Surrogate-model predictions

zinc-blende GaAs, substitutional C on the As site with Ba substituting for Ga as its nearest neighbour by ML-estimated HSE06 (remark: shallow levels aren't counted) -> -1/-2 ionization level above the VBM 0.78 eV
diamond, N at an interstitial site paired with a single Cl interstitial at nearest-neighbour distance by ML-estimated HSE06 (remark: shallow levels aren't counted) -> energy of the +1/0 transition above the valence band top 1.52 eV